Machine-learning estimates, not calculations

According to ML-r²SCAN+rVV10, Pmmn Cu3Al(001) on Pm-3m YZn(110) has an interface separation energy of 2.77 J/m2. According to ML-r²SCAN+rVV10, a film of cubic GeTe (111) on RbDyS$_2$ (0001) has an interface separation energy of 0.6 J/m2. At the ML-r²SCAN+rVV10 level, a film of Ag (100) on ZrSiSe (001) shows an interface separation energy of 0.85 J/m2. At the ML-r²SCAN+rVV10 level, a film of Zr$_2$Si (001) on WSi$_2$ (001) shows an interface separation energy of 4.39 J/m2.